Values estimated by a neural network for real and hypothetical materials (not first-principles results)

Ba$_2$RaB$_6$O$_{12}$ in R$\bar{3}$c / ML-r2SCAN / highest polar longitudinal frequency 1538 cm-1
Ba$_2$YAg$_5$S$_6$ in C2/m / ML-r2SCAN / highest polar longitudinal frequency 323 cm-1
Sr$_5$O$_4$Te in Cmc2$_1$ / ML-r²SCAN and r²SCAN+rVV10 / highest polar longitudinal frequency 490 cm-1
CaYInS$_4$ in P2/m / ML-r²SCAN and r²SCAN+rVV10 / highest polar longitudinal frequency 368 cm-1
Na2ZnSiO4 in Pna21 / ML-r2SCAN / highest polar longitudinal frequency 1022 cm-1
CaMgZnF$_6$ in P$\bar{3}$1c / ML-r²SCAN and HSE06 / highest polar longitudinal frequency 554 cm-1
Fe$_{10}$Co$_2$O$_2$F$_{27}$ in P1 / ML-r²SCAN+U+rVV10 and HSE06 / highest polar longitudinal frequency 710 cm-1
BeHg$_2$S$_3$ in Imm2 / ML-r²SCAN+rVV10 and r²SCAN / highest polar longitudinal frequency 547 cm-1
Mn$_3$WTe$_4$ in P$\bar{4}$3m / ML-r²SCAN and r²SCAN+rVV10 / highest polar longitudinal frequency 229 cm-1
HfZrC$_2$O$_8$ in I$\bar{4}$m2 / ML-r2SCAN / highest polar longitudinal frequency 1571 cm-1
MgLaGaO4 in P4/nbm / ML-r2SCAN / highest polar longitudinal frequency 741 cm-1
LiSrN in Pnma / ML-r2SCAN / highest polar longitudinal frequency 602 cm-1
GePN3 in P21 / ML-r2SCAN / highest polar longitudinal frequency 1313 cm-1
Cs2Cd2FeAsF30 in C2 / ML-r²SCAN+U+rVV10 and HSE06 / highest polar longitudinal frequency 810 cm-1
Cu$_2$RuO$_5$ in I4mm / ML-r²SCAN+U and PBEsol+U / highest polar longitudinal frequency 955 cm-1
LiFeH$_4$P$_4$O$_{14}$ in P$\bar{1}$ / ML-r²SCAN+U+rVV10 and HSE06 / highest polar longitudinal frequency 3187 cm-1
Rb6NbVSe8 in P-1 / ML-r²SCAN+rVV10 and r²SCAN / highest polar longitudinal frequency 377 cm-1
indium antimonate (InSbO$_4$) in Immm / ML-r²SCAN+rVV10 and r²SCAN / highest polar longitudinal frequency 777 cm-1
Mn$_2$TlCoO$_7$ in P6$_3$ / ML-PBEsol+U / highest polar longitudinal frequency 693 cm-1
Na$_3$Li$_9$Nb$_2$V$_2$Se$_{16}$ in P$\bar{4}$m2 / ML-r²SCAN and r²SCAN+rVV10 / highest polar longitudinal frequency 432 cm-1
SmScSeS2 in Pna21 / ML-r²SCAN+rVV10 and r²SCAN / highest polar longitudinal frequency 370 cm-1
CsMg$_2$(BO$_3$)Br$_2$ in R32 / ML-r2SCAN / highest polar longitudinal frequency 1303 cm-1
MgSc$_2$O$_4$ in C2/m / ML-r²SCAN+rVV10 and r²SCAN / highest polar longitudinal frequency 774 cm-1
AsCrSb$_2$O$_8$ in P2/c / ML-r²SCAN+U and HSE06 / highest polar longitudinal frequency 827 cm-1